crystal; space group; system; theory; remark; result
monoclinic C15H21NO3; P21, no. 4; -; ML-r2SCAN+rVV10; -; CBM effective mass 8.0 m_e
F in the Ni matrix (T = 400 K); -; -; ML-DFT (r2SCAN); -; Gibbs energy of GB segregation -1.49 eV
rhombohedral N6O18; R-3, no. 148; -; ML-r2SCAN+D4; -; K_0 10.6 GPa
Cs2Sc2In6Ni3S16; Pbcm; -; ML-DFT (r2SCAN); -; electronic contribution to the dielectric constant from r2SCAN 6.39
Ar(100)/AgGaS2(101) heterointerface; -; -; ML-r2SCAN+rVV10 with HSE06 band edges; -; E_v(Ar) - E_v(AgGaS2) -4.89 eV
monoclinic Ni(BrO3)2 (nickel bromate); C2/c, no. 15; -; ML-r2SCAN+U+rVV10; -; shear modulus μ 19.5 GPa
bilayer of CaTl2Se4; -; -; ML-r2SCAN+rVV10; this method failed a lab check; work of adhesion (W_ad) 0.294 J m⁻²
monoclinic lithium zinc indium selenide LiZnInSe3; Cm, no. 8; indium-on-zinc antisite; ML-hybrid DFT (HSE06); further charges may be stable; (+/0) donor level above the valence band 2.17 eV
rhombohedral Ca5O4S; R-3m, no. 166; -; ML-hybrid DFT (HSE06); -; estimated band gap 4.17 eV
monoclinic magnesium tin oxide Mg4SnO5; P21/c, no. 14; -; ML-r2SCAN+rVV10; -; formation enthalpy -2.63 eV atom⁻¹
amorphous Si60Al23Ca17 oxynitride with 72% N; -; -; ML-r2SCAN+rVV10; a learned potential made the glass; formation energy E_f -1.73 eV atom⁻¹
orthorhombic mercury copper sulfide Hg2CuS3; Imm2, no. 44; -; ML-DFT (r2SCAN); -; formation enthalpy -0.21 eV atom⁻¹
monoclinic Pd8GeBi2; C2/m, no. 12; -; ML-DFT (r2SCAN); -; Drude plasma frequency 4.19 eV
Ag2RhIn; P4/mmm; -; ML-r2SCAN, quasi-harmonic to first order; -; mean linear thermal expansion coefficient at 300 K from r2SCAN 15.1 ppm/°C
amorphous HfO2 with a crystalline Ti3Ta metal gate; -; -; ML-DFT (r2SCAN); "a learned potential made the glass; this method failed a lab check"; effective workfunction Φ_eff 3.66 eV
orthorhombic Na2S2O7 (sodium pyrosulfate); Pnma, no. 62; (011) surface plane; ML-DFT (r2SCAN); -; ionisation energy 7.41 eV
hexagonal BaMn9Fe2Co12Ni2; P6/mmm, no. 191; neutral manganese-site vacancy, Mn-rich; ML-DFT (r2SCAN); -; defect formation energy 1.76 eV
amorphous Si0.513C0.487:H (24 at.% H, ρ = 2.415 g/cm³); -; -; ML-DFT (r2SCAN); a learned potential made the glass; static relative permittivity 8.9
trigonal magnesium zinc chloride MgZn2Cl6; P-31m, no. 162; (10-11) surface plane; ML-RPBE; -; adsorption energy of atomic hydrogen at the GGA-RPBE level 1.64 eV
zircon-type holmium phosphate; -; native oxygen interstitial; ML-hybrid DFT (HSE06); "further charges may be stable; 4f levels left out"; (0/-) acceptor level above the valence band 3.83 eV
ML MoTe2–amorphous Ti0.8Si0.2O1.45N0.36 interface; -; -; ML-r2SCAN with hybrid band edges; "a learned potential made the glass; this method failed a lab check"; E_c(Ti0.8Si0.2O1.45N0.36) - E_c(MoTe2) 0.03 eV
bilayer of FeTaI4; -; -; ML-r2SCAN+rVV10; this method failed a lab check; work of adhesion (W_ad) 0.238 J m⁻²
CsNi(CN)2Cl; I4/mmm; (001) surface; ML-DFT (r2SCAN); -; surface energy σ 0.17 J m⁻²
triclinic LaNbO4 (lanthanum niobate); P-1, no. 2; -; ML-DFT (r2SCAN); -; r2SCAN-BTE orientationally averaged lattice thermal conductivity at 300 K in the isotopically pure limit 2.16 W/(m·K)